Estimated by a model fitted to DFT

With ML-estimated r²SCAN+rVV10, we obtain for Cmcm AgCuS(100) on P3121 Se(10-10) a W$_{sep}$ of 0.3 J/m^2.
Calculations on Si(110)/MgSiAs$_2$(100) with ML-estimated r²SCAN+rVV10 yield a W$_{sep}$ of 1.67 J/m^2.
With ML-estimated r²SCAN+rVV10, we obtain for ZnF$_2$(100)/ZnSb$_2$O$_6$(100) a W$_{sep}$ of 2.21 J/m^2.
With ML-estimated r²SCAN+rVV10, we obtain for InP(110)/KI(110) a W$_{sep}$ of 0.31 J/m^2.